Estimated by a model fitted to DFT

Within surrogate r2SCAN+rVV10, hexagonal Hf3Al3C5 (0001)/hexagonal La (0001) is found to have a work of separation of 2.45 J/m2.
Within surrogate r2SCAN+rVV10, L12 NbRh3 (110)/tetragonal Mn2Au (001) is found to have a work of separation of 4.23 J/m2.
Within surrogate r2SCAN+rVV10, Be(0001) on SrSnO3(001) (orthorhombic perovskite structure) (remark: this method failed a lab check: a work of adhesion's change between two substrates) is found to have a work of separation of 2.29 J/m2.
Within surrogate r2SCAN+rVV10, hcp Er (10-11)/hexagonal Hf (0001) is found to have a work of separation of 2.9 J/m2.
hexagonal LaGa2 (0001)/L12 CuAu3 (111) was studied in surrogate r2SCAN+rVV10, where its work of separation equals 2.71 J/m2.
Within surrogate r2SCAN+rVV10, orthorhombic YGe3 (001)/orthorhombic Rb2Se3 (110) (remark: this method failed a lab check: work of separation) is found to have a work of separation of 0.79 J/m2.
A15 Nb3Te (110)/tetragonal NbP (103) was studied in surrogate r2SCAN+rVV10, where its work of separation equals 4.08 J/m2.
orthorhombic Nb3B4 (101)/cubic CoSi2 (111) was studied in surrogate r2SCAN+rVV10, where its work of separation equals 3.68 J/m2.
Within surrogate r2SCAN+rVV10, tetragonal Hf5Te4 (110)/fcc Rh (100) is found to have a work of separation of 2.92 J/m2.
Within surrogate r2SCAN+rVV10, P4/mbm Hf3Ge2(100) on P4/nmm Ba2OTe(001) (remark: this method failed a lab check: work of separation) is found to have a work of separation of 1.15 J/m2.
Within surrogate r2SCAN+rVV10, P6/mmm ThNi2(0001) on F-43m ZnSe(111)B (remark: this method failed a lab check: work of separation) is found to have a work of separation of 2.07 J/m2.
Within surrogate r2SCAN+rVV10, rhombohedral Ni3S2 (10-11)/cubic RuS2 (100) (remark: this method failed a lab check: work of separation) is found to have a work of separation of 1.76 J/m2.
tetragonal TiAl (110)/B2 TbMg (100) was studied in surrogate r2SCAN+rVV10, where its work of separation equals 2.43 J/m2.
orthorhombic CrB (010)/orthorhombic Sr2Nb2O7 (010) was studied in surrogate r2SCAN+rVV10 (remark: this method failed a lab check: work of separation), where its work of separation equals 1.74 J/m2.
AlB2-type YSi2 (10-11)/monoclinic MoO2 (010) was studied in surrogate r2SCAN+rVV10, where its work of separation equals 1.52 J/m2.
Within surrogate r2SCAN+rVV10, P4/mbm Ta3B2(111) on Pm-3m HoRh(100) is found to have a work of separation of 4.92 J/m2.